Q: What does ML-DFT-r2SCAN give for HfV6PRu3Rh8 [R-3]?
A: The ħω_p is 2.36 eV.

Task: estimate the ML-r2SCAN+rVV10 result for a-SiAlBO$_{x}$N$_{y}$ (Si:Al:B = 51:31:18, O:N = 83:17) (remark: a learned potential made the glass).
Answer: elastic modulus (E) 96 GPa

Q: What does ML-DFT-r2SCAN give for monoclinic CuPdSe$_{2}$ [C2/m]?
A: The modulus of elasticity in shear is 18.8 GPa.

Task: estimate the ML-r2SCAN+rVV10 result for hexagonal Mg(0001) grown on orthorhombic FeP$_{2}$(010) (remark: this method failed a lab check).
Answer: work of separation W$_{sep}$ 1.80 J/m²